Calculated results with some random noise added

Within approximate HSE06, the Al_Zn-Mg_Zn pair in zincite (ZnO) is found to have a fixed-charge binding energy (q = +1) of 0.38 eV.
The Mg_Al-V_N pair in wurtzite AlN was studied in approximate HSE06, where its binding energy (positive if they attract) (between neutral defects) equals 4.13 eV.
B atom at an interstitial site, q = -1 in WS2 (bulk 2H) was studied in approximate r2SCAN, where its migration enthalpy (within the (0 0 1) plane) equals 1.74 eV.
Within approximate HSE06, In on Ge's site next to a vacancy of Ge in diamond-cubic Ge (Fd-3m) is found to have a binding energy of the complex formed via In_Ge(-1) + v_Ge(-2) → In_Ge–v_Ge(-3) of 1.34 eV.
Zn on the Al site next to the Al vacancy in alpha-Al2O3 (R-3c) was studied in approximate HSE06 (remark: Zn_Al–v_Al(-4) may not be converged; Zn_Al–v_Al can rearrange into a lower defect), where its (-3/-4) level measured from the valence band maximum equals 2.82 eV.
The nearest-neighbour configuration of Lu substituting for Hf and the Mg_Hf substitutional defect in monoclinic HfO2 was studied in approximate HSE06 (remark: the host may rearrange around Lu_Hf–Mg_Hf(-1)), where its E(-1/-3) − E_VBM equals 1.46 eV.
Interstitial hydrogen diffusion in ZrO2 (P21/c) (monoclinic, charge +1) was studied in approximate HSE06, where its migration barrier (within the (1 0 0) plane) equals 0.54 eV.
An empty O lattice site with Ge substituting for Si as its nearest neighbour in α-quartz SiO2 was studied in approximate HSE06 (remark: Ge_Si–v_O(+2) may not be converged), where its CBM-referenced depth of ε(+2/0) equals 5.5 eV.
Within approximate HSE06, O on N's site next to interstitial H in cubic BN is found to have a pair binding energy for a Fermi level at mid-gap of 0.31 eV.
Within approximate HSE06, one Ti atom in place of a host Si atom and a vacancy on the C sublattice on neighbouring sites in 4H-SiC (P63mc) is found to have a +2/+1 charge-state transition energy above the VBM of 0.33 eV.
Within approximate HSE06, the Al_C substitutional defect directly beside B on the C sublattice in cubic diamond (C) is found to have a transition level above valence band (+1/0) of -0.04 eV.
The C-on-Ga substitution as a nearest neighbour of Ca at a site normally held by Ga in wurtzite GaN (P63mc) was studied in approximate HSE06, where its +1/0 thermodynamic level (from VBM) equals 0.79 eV.
The first-neighbour pair formed by an empty Si lattice site and substitutional F on the O site in orthorhombic Si2N2O was studied in approximate HSE06 (remark: the host may rearrange around v_Si(-2); v_Si can rearrange into a lower defect), where its binding energy (positive if they attract) (F_O(+1) + v_Si(-2) → F_O–v_Si(-1)) equals 3.79 eV.
Within approximate HSE06, the first-neighbour pair formed by interstitial H and Fe substituting for Ga in β-Ga2O3 is found to have a thermodynamic +2/+1 level above the valence band of 0.03 eV.
Within approximate r2SCAN, Be_i(+2) in InGaZnO4 (P2/m) (ordered crystalline) is found to have a migration barrier (along [0 1 0]) of 1.14 eV.
The Hf_Y-Si_Y complex in bixbyite Y2O3 was studied in approximate HSE06, where its energy lowering upon pairing, Hf_Y(+1) + Si_Y(-1) → Hf_Y–Si_Y(0) equals 0.46 eV.